Surrogate-model predictions

Within ML-predicted HSE06, a complex of interstitial F and a Mn atom at an interstitial site in silicon is found to have a binding energy (positive if they attract) (F_i(+1) + Mn_i(0) → F_i–Mn_i(+1)) of 1.26 eV.